Surrogate-model predictions

Crystal  Theory  Work of separation [J/m²]
B2 VTc (110) covered by fcc Co (111)  estimated r²SCAN+rVV10  4.98
P42/nmc Nb4O5(100) on Fd-3m HfMo2(110)  estimated r²SCAN+rVV10  3.87